| Formula | Theory | Remark | W_sep (unrelaxed) [J/m^2] |
|---|---|---|---|
| a-HfSiO4/Ag3Y interface | ML-r²SCAN | a learned potential made the glass | 1.56 |
| a-ZrO2/largely disordered W3Zr interface, with 2 O/nm² at the interface | ML-r²SCAN | a learned potential made the glass | 3.97 |
| a-ZrO2/crystalline Hf3Mo interface | ML-r²SCAN | a learned potential made the glass | 4.40 |
| a-SiO2/Zn3Ni interface | ML-r²SCAN | a learned potential made the glass | 0.15 |
| a-HfSiO4/crystalline Ti3Zn interface | ML-r²SCAN | a learned potential made the glass | 3.03 |
| Ta3Lu on amorphous Al2O3 | ML-r²SCAN | a learned potential made the glass | 3.41 |
| a-HfO2/SrTi interface | ML-r²SCAN | a learned potential made the glass | 2.88 |
| a-Al2O3/crystalline Au3Ta interface, with 4.5 O/nm² at the interface | ML-r²SCAN | a learned potential made the glass | 2.63 |
| a-ZrO2/AuRu interface | ML-r²SCAN | a learned potential made the glass | 0.64 |
| a-HfO2/crystalline ReFeN2 interface | ML-r²SCAN | a learned potential made the glass | 2.11 |
| NbTc on amorphous Al2O3 with 2 O/nm² between them | ML-r²SCAN | a learned potential made the glass | 2.47 |
| a-ZrO2/crystalline HfPtC2 interface | ML-r²SCAN | a learned potential made the glass | 2.22 |
| a-Al2O3/NiV interface, with 7 O/nm² at the interface | ML-r²SCAN | a learned potential made the glass | 2.08 |
| BaSi on amorphous HfO2 | ML-r²SCAN | a learned potential made the glass | 2.06 |
| a-HfO2/crystalline NbC interface | ML-r²SCAN | a learned potential made the glass | 1.63 |
| a-Al2O3/crystalline Hf3WN4 interface | ML-r²SCAN | a learned potential made the glass | 1.05 |
| a-Al2O3/AlAu interface, with 2 O/nm² at the interface | ML-r²SCAN | a learned potential made the glass | 2.34 |
| a-HfSiO4/W3Sr interface | ML-r²SCAN | a learned potential made the glass | 2.00 |
| a-ZrO2/largely disordered VMn interface, with 7 O/nm² at the interface | ML-r²SCAN | a learned potential made the glass | 3.26 |
| a-HfSiO4/Y3La interface | ML-r²SCAN | a learned potential made the glass | 3.21 |
| Hf3Ta on amorphous Al2O3 | ML-r²SCAN | a learned potential made the glass | 3.98 |
| a-Al2O3/Cu3Ru interface | ML-r²SCAN | a learned potential made the glass | 1.17 |
| a-ZrO2/GaZn3 interface | ML-r²SCAN | a learned potential made the glass | 0.83 |
| a-HfSiO4/crystalline Ni3Al interface, with 4.5 O/nm² at the interface | ML-r²SCAN | a learned potential made the glass | 1.84 |